ML estimates for materials that may not exist:

[ML-r²SCAN+rVV10] Cs3YTh2Te6 (C2/m), neutral Te vacancy, Te-rich: ΔEf = 4.23 eV
[ML-r²SCAN+rVV10] two-layer Cd₂CuO₂I₂ (remark: this method failed a lab check): energy per unit area required to separate the layers = 0.260 J m-2